crystal  method  remark  formation energy [eV/atom]
Co0.66Fe0.15Ni0.07P0.12 glass  ML-r²SCAN  a learned potential made the glass  -0.04